Surrogate-model predictions

| Compound | Theory | Remark | Result |
|---|---|---|---|
| PrMg$_{2}$(111) deposited on aluminum diboride (10-12) | ML-r²SCAN+rVV10 | - | work of interfacial separation 2.99 J/m2 |
| boron(01-12) deposited on strontium selenide (100) | ML-r²SCAN+rVV10 | - | work of interfacial separation 0.92 J/m2 |
| zirconium(0001)/Ta-terminated ditantalum nitride (0001) (ε-Fe2N type) | ML-r²SCAN+rVV10 | this method has passed no lab check, and failed one on pairs that react | work of separation (WoS) 4.51 J/m2 |
| Ni(001) on ZrO2(111) (baddeleyite structure) | ML-r²SCAN+rVV10 | this method failed a lab check: a work of adhesion's change between two substrates | work of separation (WoS) 1.57 J/m2 |
| SrPd$_{5}$(10-10) deposited on rubidium calcium fluoride (100) | ML-r²SCAN+rVV10 | this method failed a lab check: work of separation | work of interfacial separation 0.7 J/m2 |
| cobalt sulfarsenide (010) deposited on NaInS$_{2}$(10-14) | ML-r²SCAN+rVV10 | - | work of interfacial separation 0.78 J/m2 |
| In$_{4}$Sn$_{3}$O$_{12}$(01-1) deposited on magnesium fluoride (110) | ML-r²SCAN+rVV10 | - | work of interfacial separation 0.98 J/m2 |
| copper(110) deposited on hafnium tritelluride (001) | ML-r²SCAN+rVV10 | - | work of interfacial separation 1.36 J/m2 |
| Ta$_{3}$Al$_{2}$C(110) deposited on nickel ditelluride (0001) | ML-r²SCAN+rVV10 | - | work of interfacial separation 2.06 J/m2 |
| Pm-3m KNiF3(100) on I4mm Pb2ZrTiO6(110) [perovskite (100)] | ML-r²SCAN+rVV10 | - | work of interfacial separation 1.72 J/m2 |
| tantalum(110) deposited on nickel(II) sulfide (02-21) | ML-r²SCAN+rVV10 | - | work of interfacial separation 4.3 J/m2 |
| strontium sulfide (100) deposited on CaCd$_{2}$P$_{2}$(10-11) | ML-r²SCAN+rVV10 | - | work of interfacial separation 0.69 J/m2 |
| molybdenum(110)/titanium disilicide (111) (C49 structure) | ML-r²SCAN+rVV10 | this method has passed no lab check, and failed one on pairs that react | work of separation (WoS) 4.24 J/m2 |
| hexagonal molybdenum disulfide (0001) deposited on silicon(110) | ML-r²SCAN+rVV10 | - | work of interfacial separation 0.42 J/m2 |
| tungsten carbide (11-20) deposited on hexagonal gallium nitride (11-20) | ML-r²SCAN+rVV10 | this method failed a lab check: work of separation | work of interfacial separation 3.04 J/m2 |
| ditungsten carbide (101) deposited on Pd$_{3}$S(110) | ML-r²SCAN+rVV10 | - | work of interfacial separation 4.28 J/m2 |
| HfMo$_{2}$(100) deposited on calcium titanate (001) | ML-r²SCAN+rVV10 | this method failed a lab check: work of separation | work of interfacial separation 2.43 J/m2 |
| Fm-3m VN(100) on Pnnm CaCl2(100) | ML-r²SCAN+rVV10 | this method failed a lab check: work of separation | work of interfacial separation 0.26 J/m2 |
| NdCd(100) deposited on gallium antimonide (100) | ML-r²SCAN+rVV10 | this method failed a lab check: work of separation | work of interfacial separation 2.55 J/m2 |
| Fm-3m YB12(111) on Pm-3m TbHg(111) | ML-r²SCAN+rVV10 | - | work of interfacial separation 3.89 J/m2 |
| molybdenum(110) deposited on magnesium silicide (111) | ML-r²SCAN+rVV10 | this method failed a lab check: work of separation | work of interfacial separation 2.31 J/m2 |
| tantalum dioxide (110) deposited on Nb$_{5}$Se$_{4}$(100) | ML-r²SCAN+rVV10 | - | work of interfacial separation 0.49 J/m2 |
| LiGa(111) deposited on RbHoO$_{2}$(10-14) | ML-r²SCAN+rVV10 | this method failed a lab check: work of separation | work of interfacial separation 0.9 J/m2 |
| gold(110) deposited on Ru$_{5}$Si$_{3}$(110) | ML-r²SCAN+rVV10 | - | work of interfacial separation 3.37 J/m2 |
| beryllium(10-11) deposited on iron platinum (101) | ML-r²SCAN+rVV10 | - | work of interfacial separation 4.4 J/m2 |
| palladium(111)/magnesium silicon nitride (100) (β-NaFeO2 type) | ML-r²SCAN+rVV10 | this method failed its lab check | work of separation (WoS) 2.3 J/m2 |
| Pm-3m YMg(100) on Fm-3m SrO(100) | ML-r²SCAN+rVV10 | this method failed a lab check: work of separation | work of interfacial separation 1.65 J/m2 |
| KNdS$_{2}$(0001) deposited on Ba$_{2}$ZnSb$_{2}$(010) | ML-r²SCAN+rVV10 | - | work of interfacial separation 0.33 J/m2 |
| I4/mcm Ba3SiO5(001) on Fm-3m K2SnCl6(100) | ML-r²SCAN+rVV10 | - | work of interfacial separation 0.57 J/m2 |
| P42/mnm IrO2(100) on P21/m ZrSe3(001) | ML-r²SCAN+rVV10 | this method failed a lab check: work of separation | work of interfacial separation 0.59 J/m2 |
| vanadium diboride (10-12) deposited on LaOS(110) | ML-r²SCAN+rVV10 | this method failed a lab check: work of separation | work of interfacial separation 2.56 J/m2 |
| Ir$_{2}$Si(001) deposited on niobium arsenide (103) | ML-r²SCAN+rVV10 | - | work of interfacial separation 2.68 J/m2 |